Calculated results with some random noise added

Calculations on the 1NN complex of the C_Si substitutional defect with the Ge-on-Si substitution in β-Si3N4 with approximate HSE06 (remark: the host may rearrange around C_Si–Ge_Si(-4); some electrons of C_Si–Ge_Si(-4) may be the host's own; C_Si–Ge_Si(-4) may not be converged) yield a binding energy of the complex formed via C_Si(-2) + Ge_Si(-2) → C_Si–Ge_Si(-4) of -0.26 eV. With approximate HSE06, we obtain for Ge substituting for Si paired with Sn occupying one Si site at nearest-neighbour distance in silicon a binding energy (positive if they attract) (Ge_Si(0) + Sn_Si(0) → Ge_Si–Sn_Si(0)) of 0.23 eV. Calculations on the nearest-neighbour configuration of an empty C lattice site and a single H interstitial in 3C-SiC with approximate HSE06 yield a charge-conserving binding energy for v_C(+2) + H_i(-1) → v_C–H_i(+1) of 2.68 eV. With approximate HSE06, we obtain for interstitial F and an empty In lattice site side by side in bixbyite In2O3 in Ia-3 (remark: v_In–F_i(-2) can rearrange into a lower defect; the host may rearrange around v_In–F_i(-2); v_In–F_i can rearrange into a lower defect; F_i can rearrange into a lower defect) a binding energy (positive if they attract) (Fermi level at the conduction band's bottom) of -0.83 eV. With approximate HSE06, we obtain for Sc replacing an Al atom beside Be at an Al site in wurtzite AlN a binding energy with pair and constituents neutral of -0.27 eV. With approximate HSE06, we obtain for the Sc_Hf substitutional defect as a nearest neighbour of Nb occupying one Hf site in monoclinic HfO2 a E_B (neutral) of 3.15 eV. With approximate HSE06, we obtain for an extra Cu atom between lattice sites and Mg substituting for Si side by side in alpha-quartz SiO2 in P3221 (remark: the host may rearrange around Mg_Si–Cu_i(-3); Mg_Si–Cu_i(-3) may not be converged; Mg_Si–Cu_i can rearrange into a lower defect; the host may rearrange around Cu_i(-1)) an energy lowering upon pairing, Mg_Si(-2) + Cu_i(-1) → Mg_Si–Cu_i(-3) of -0.83 eV. Calculations on the 1NN complex of the Be_C substitutional defect with substitutional P on the C site in diamond with approximate HSE06 yield a binding energy (positive if they attract) (Be_C(-2) + P_C(+1) → Be_C–P_C(-1)) of 2.04 eV. Calculations on the 1NN complex of the Mg-on-Hf substitution with Al occupying one Hf site in HfZrO4 in Pc (an ordered alloy) with approximate HSE06 yield a binding energy with the Fermi level at the conduction band's bottom of -0.32 eV. Calculations on the Zn_Al-V_Al pair in α-Al2O3 with approximate HSE06 (remark: Zn_Al–v_Al(+2) can rearrange into a lower defect; Zn_Al–v_Al can rearrange into a lower defect; v_Al(+3) can rearrange into a lower defect; the host may rearrange around v_Al(+3); v_Al can rearrange into a lower defect) yield a binding energy evaluated at the valence band's top of -0.26 eV. Calculations on a complex of chlorine on the oxygen site and zirconium replacing a gallium atom in β-Ga2O3 in C2/m with approximate HSE06 yield a binding energy evaluated at mid-gap of -0.59 eV. Calculations on a complex of Cd on the Ga site and a Ga vacancy in wurtzite GaN in P63mc with approximate HSE06 (remark: Cd_Ga–v_Ga(0) can rearrange into a lower defect; the host may rearrange around Cd_Ga–v_Ga(0); Cd_Ga–v_Ga can rearrange into a lower defect) yield a binding energy, neutral complex from neutral partners of 1.06 eV.